Values estimated by a neural network for possibly hypothetical materials (not simulated directly).

tetragonal titanium oxide (TiO2) (space group P42/mnm), lithium interstitial (Li_i)
functional: ML-HSE06
remark: further charges may be stable
(+1/0) defect level above the top of the valence band: 3.2 eV

a-Ti0.56Ta0.38Al0.06O2.16
functional: ML-r2SCAN
remark: a learned potential made the glass
dielectric constant κ (static): 23